These calculated values have been blurred a little, so none is exact

At the approximate HSE06 level, substitutional Si on the Ga site with one H atom in an interstitial position as its nearest neighbour in InGaZnO4 [P2/m] (an ordered alloy) shows a neutral binding energy of -0.23 eV. According to approximate r2SCAN, interstitially diffusing Au with charge -1 in BN [P63/mmc] (hexagonal) has an activation energy for migration (within the (0 0 1) plane) of 0.06 eV. At the approximate HSE06 level, diffusing W interstitials in the +6 charge state in hafnon, HfSiO4 shows a migration energy (along [0 0 1]) of 1.76 eV. At the approximate HSE06 level, the nearest-neighbour pair of an extra K atom between lattice sites and B at a site normally held by Si in α-quartz SiO2 shows a binding energy (positive if they attract) (B_Si(0) + K_i(+1) → B_Si–K_i(+1)) of 0.43 eV. According to approximate HSE06, a complex of As occupying one Si site and interstitial N at nearest-neighbour separation in 4H-SiC [P63mc] has a position of the +1/0 level above the VBM of 1.84 eV. At the approximate r2SCAN level, Ta migration by the interstitial mechanism in Y2O3 [Ia-3] (bixbyite, charge +5) (remark: r2SCAN's barrier changed by -0.42 eV from the smaller supercell to the larger, so it may not be converged in the cell's size; In r2SCAN a form with the displaced host atom further from the guest, or the host further rearranged, lies up to 0.8 eV below the lowest compact form) shows a migration energy (in all three dimensions) of 2.02 eV. At the approximate HSE06 level, the Ge_In-Hf_In complex in bixbyite In2O3 shows a binding energy (positive if they attract) (Fermi level at the conduction band's bottom) of -0.58 eV. At the approximate HSE06 level, a chromium atom at an interstitial site beside gold in place of one silicon atom in diamond cubic Si [Fd-3m] shows a ε(+1/0) − E_V of 0.29 eV. At the approximate HSE06 level, a complex of substitutional La on the Hf sublattice and a Sr_Hf substitution in Hf0.5Zr0.5O2 in hafnia's polar orthorhombic form, with Hf and Zr in alternate (001) planes shows a binding energy (positive if they attract) (La_Hf(-1) + Sr_Hf(-2) → La_Hf–Sr_Hf(-3)) of -0.25 eV. According to approximate HSE06, the O vacancy paired with the O vacancy in HfO2 [Pca21] has a fixed-charge binding energy for v_O(0) + v_O(+1) → v_O–v_O(+1) of 0.02 eV. At the approximate HSE06 level, Mg on the C site in C [Fd-3m] shows an energy of the -1/-2 transition above the valence band top of 2.7 eV. At the approximate r2SCAN level, the +2 state of interstitially diffusing Mo in α-Al2O3 (unpaired electrons: 2) (remark: 1 of the search's elastic bands or relaxations gave no result, which could hide a lower path) shows a migration energy (along [0 0 1]) of 3.51 eV. According to approximate HSE06, Si substituting for N beside Hf at a Si site in β-Si3N4 (remark: some electrons of Hf_Si–Si_N(-3) may be the host's own; some electrons of Hf_Si(-2) may be the host's own) has a binding energy (positive if they attract) (Hf_Si(-2) + Si_N(-1) → Hf_Si–Si_N(-3)) of 0.31 eV. At the approximate HSE06 level, a nearest-neighbor pair of Li on the Ga site and Be on the Ga site in monoclinic Ga2O3 shows a defect-pair binding energy for Be_Ga(-1) + Li_Ga(-2) → Be_Ga–Li_Ga(-3) of -0.81 eV. According to approximate HSE06, a nearest-neighbor pair of germanium at a lanthanum site and fluorine on the oxygen site in hexagonal La2O3 has a fixed-charge binding energy (q = 0) of 0.81 eV. According to approximate HSE06, a nearest-neighbor pair of a vacancy on the Cu site and a Zn atom occupying a Cu site in cuprite Cu2O (remark: the host may rearrange around v_Cu(0)) has a Fermi-level-dependent binding energy at the valence band's top of 1.35 eV. According to approximate HSE06, C in place of one P atom paired with Se at a P site in zinc-blende InP has a defect-pair binding energy for C_P(-1) + Se_P(+1) → C_P–Se_P(0) of -0.03 eV. According to approximate r2SCAN, migration of interstitial La in SnO [P4/nmm] (tetragonal, charge +3) (remark: In r2SCAN a form with the displaced host atom further from the guest, or the host further rearranged, lies up to 0.3 eV below the lowest compact form) has a diffusion barrier (within the (0 0 1) plane) of 1.56 eV. According to approximate r2SCAN, migration of interstitial F in Ni [Fm-3m] (fcc) has a diffusion barrier (in all three dimensions) of 0.86 eV. According to approximate HSE06, a vacant titanium site beside a missing oxygen atom in rutile TiO2 [P42/mnm] (remark: sensitive to the host's soft mode; the host may rearrange around v_O–v_Ti(+2); a lower state of v_O–v_Ti(+2) may be missing; the host may rearrange around v_O–v_Ti(+1)) has a thermodynamic charge transition level (+2/+1) from the valence band of 0.16 eV. According to approximate HSE06, diffusing Mg interstitials with charge +2 in SiGe (ordered zinc-blende) has a long-range migration barrier (in all three dimensions) of 1.46 eV. According to approximate r2SCAN, Ge migration by the vacancy mechanism in BAs [F-43m] (zinc-blende, on B's site, paired with a vacancy of B, charge -2) has an energy barrier for diffusion (excluding formation) (in all three dimensions) of 3.94 eV. At the approximate r2SCAN level, Al_Ga–V_Ga pair [-3] in GaSb [F-43m] (zinc-blende) shows a hopping barrier for long-range diffusion (in all three dimensions) of 1.38 eV. According to approximate HSE06, Si on Ga's site next to interstitial H in zinc-blende GaAs has a neutral-state association energy of 1.32 eV. According to approximate HSE06, Nb substituting for W and the N_Se substitutional defect on neighbouring sites in 2H-WSe2 has a ε(-1/-2) above the valence band maximum of 0.81 eV. According to approximate r2SCAN, the interstitial Au atom in the -1 charge state in AlAs (zinc-blende) has a migration barrier (in all three dimensions) of 0.83 eV. According to approximate HSE06, one Mg atom in place of a host Sc atom paired with the Sc monovacancy at nearest-neighbour distance in bixbyite Sc2O3 (remark: Mg_Sc–v_Sc(+2) can rearrange into a lower defect; the host may rearrange around Mg_Sc–v_Sc(+2); the host may rearrange around v_Sc(+2); a lower state of v_Sc(+2) may be missing) has a charge-conserving binding energy for Mg_Sc(0) + v_Sc(+2) → Mg_Sc–v_Sc(+2) of 0.67 eV. According to approximate HSE06, the La_Zr-F_i pair in monoclinic ZrO2 [P21/c] (remark: the host may rearrange around La_Zr–F_i(0)) has a 0/-2 level, VBM-referenced of 2.41 eV. According to approximate HSE06, a nearest-neighbor pair of F in place of one N atom and Be at a Ga site in wurtzite GaN has an association energy for Be_Ga(-1) + F_N(0) → Be_Ga–F_N(-1) of 1.08 eV. At the approximate HSE06 level, diffusing B interstitials, q = +3 in CdTe [F-43m] (zinc-blende) shows a hopping barrier for long-range diffusion (in all three dimensions) of 1.5 eV. According to approximate r2SCAN, Ni migration by the interstitial mechanism in ZnS [F-43m] (zinc-blende, charge 0) has an activation energy for migration (in all three dimensions) of 0.67 eV. At the approximate HSE06 level, the Na_Mg-V_Mg complex in periclase (MgO) shows a stabilization energy of the pair in Na_Mg(-1) + v_Mg(0) → Na_Mg–v_Mg(-1) of 0.46 eV.